Surrogate-model predictions for known or invented materials

When a single Zn ↔ Mg site swap in Mg1 Sb4 Si2 Zn1 (space group I-4) (charge: 0) is calculated with ML-r2SCAN meta-GGA, the total energy change on exchanging the positions of two nearby atoms is -0.1 eV.